Estimated by a model fitted to DFT

At the ML-r2SCAN level, the +2 state of Au(i) in TiO2 (rutile) shows a kinetic barrier to long-range diffusion of 0.69 eV.
At the surrogate HSE06 level, interstitial Mg in the 0 charge state in polar orthorhombic HfO2 shows a diffusion barrier of 1.9 eV.
At the ML-r2SCAN level, Nb in interstitial configuration [0] in α-Al2O3 shows a migration barrier of 2.33 eV.
At the ML-HSE06 level, interstitial Cl diffusion in Si in Fd-3m (diamond-cubic, charge -1) shows an energy barrier for diffusion (excluding formation) of 1.2 eV.
According to ML-r2SCAN, As migration by the vacancy mechanism in SiC in F-43m (3C, on Si's site, paired with a vacancy of Si, charge +2) has a migration barrier of 6.39 eV.
According to ML-r2SCAN, interstitial W in charge state +3 in Sc2O3 in Ia-3 (bixbyite) has a migration barrier of 2.4 eV.
According to ML-predicted r2SCAN, the +2 state of diffusing Ti interstitials in BeO in P63mc (wurtzite) has an energy barrier for diffusion (excluding formation) of 1.49 eV.
At the ML-HSE06 level, As_O bound to a nearest-neighbour O vacancy in the +1 charge state in ZrO2 (monoclinic) shows a kinetic barrier to long-range diffusion of 2.63 eV.